monolayer SnS on IrO2(110)
functional: ML-r2SCAN+rVV10
work of adhesion W_adh for rigid separation: 2.58 J m-2

ML hafnium diselenide/zirconium silicon sulfide
functional: ML-r2SCAN+rVV10
work of adhesion W_adh for rigid separation: 0.27 J m-2

ML germanium monosulfide/antimony(011̄2)
functional: ML-r2SCAN+rVV10
work of adhesion W_adh for rigid separation: 0.40 J m-2

monolayer PtSe2 on 1T-TaSe2
functional: ML-r2SCAN+rVV10
work of adhesion W_adh for rigid separation: 0.29 J m-2

ML molybdenum disulfide/tungsten disilicide (110)
functional: ML-r2SCAN+rVV10
work of adhesion W_adh for rigid separation: 0.95 J m-2

ML bismuth oxyiodide/vanadium ditelluride
functional: ML-r2SCAN+rVV10
work of adhesion W_adh for rigid separation: 0.23 J m-2

ML titanium trisulfide/cadmium(0001)
functional: ML-r2SCAN+rVV10
work of adhesion W_adh for rigid separation: 0.56 J m-2

monolayer WS2 on VS2
functional: ML-r2SCAN+rVV10
work of adhesion W_adh for rigid separation: 0.32 J m-2

ML WSSe (Se side down)/Ti₃C₂Cl₂
functional: ML-r2SCAN+rVV10
work of adhesion W_adh for rigid separation: 0.29 J m-2

ML hafnium disulfide/niobium diselenide
functional: ML-r2SCAN+rVV10
work of adhesion W_adh for rigid separation: 0.26 J m-2

ML phosphorene/gallium(010)
functional: ML-r2SCAN+rVV10
work of adhesion W_adh for rigid separation: 1.14 J m-2

monolayer WSSe (Se side down) on Tl(10-10)
functional: ML-r2SCAN+rVV10
work of adhesion W_adh for rigid separation: 0.37 J m-2

ML bismuth oxyiodide/vanadium(110)
functional: ML-r2SCAN+rVV10
work of adhesion W_adh for rigid separation: 1.01 J m-2

ML platinum disulfide/hafnium ditelluride
functional: ML-r2SCAN+rVV10
work of adhesion W_adh for rigid separation: 0.24 J m-2

monolayer MoSe2 on Nb(110)
functional: ML-r2SCAN+rVV10
work of adhesion W_adh for rigid separation: 1.70 J m-2

monolayer ZrSe3 on In(001)
functional: ML-r2SCAN+rVV10
work of adhesion W_adh for rigid separation: 0.81 J m-2

ML bismuth oxybromide/nickel ditelluride
functional: ML-r2SCAN+rVV10
work of adhesion W_adh for rigid separation: 0.24 J m-2

ML tin diselenide/platinum(100)
functional: ML-r2SCAN+rVV10
work of adhesion W_adh for rigid separation: 3.19 J m-2

ML WSSe (Se side down)/hafnium ditelluride
functional: ML-r2SCAN+rVV10
work of adhesion W_adh for rigid separation: 0.27 J m-2

ML antimony telluride/Pt₃Sn(111)
functional: ML-r2SCAN+rVV10
work of adhesion W_adh for rigid separation: 1.30 J m-2

ML zirconium trisulfide/palladium(111)
functional: ML-r2SCAN+rVV10
work of adhesion W_adh for rigid separation: 1.81 J m-2

ML hafnium disulfide/zirconium(101̄0)
functional: ML-r2SCAN+rVV10
work of adhesion W_adh for rigid separation: 2.88 J m-2

ML platinum diselenide/gallium(010)
functional: ML-r2SCAN+rVV10
work of adhesion W_adh for rigid separation: 0.87 J m-2

ML WSSe (S side down)/zirconium silicon sulfide
functional: ML-r2SCAN+rVV10
work of adhesion W_adh for rigid separation: 0.30 J m-2

ML molybdenum ditelluride/tungsten disilicide (110)
functional: ML-r2SCAN+rVV10
work of adhesion W_adh for rigid separation: 0.99 J m-2

ML tin monoxide/ruthenium aluminide (110)
functional: ML-r2SCAN+rVV10
work of adhesion W_adh for rigid separation: 2.01 J m-2

ML h-BN/bismuth(0001)
functional: ML-r2SCAN+rVV10
work of adhesion W_adh for rigid separation: 0.23 J m-2

ML molybdenum ditelluride/PdBi₂
functional: ML-r2SCAN+rVV10
work of adhesion W_adh for rigid separation: 0.35 J m-2

monolayer MoSe2 on Ni(111)
functional: ML-r2SCAN+rVV10
work of adhesion W_adh for rigid separation: 1.24 J m-2

ML h-BN/nickel ditelluride
functional: ML-r2SCAN+rVV10
work of adhesion W_adh for rigid separation: 0.25 J m-2

ML bismuth oxybromide/Nb₂CS₂
functional: ML-r2SCAN+rVV10
work of adhesion W_adh for rigid separation: 0.25 J m-2

ML tin monoxide/ruthenium dioxide (110)
functional: ML-r2SCAN+rVV10
work of adhesion W_adh for rigid separation: 1.58 J m-2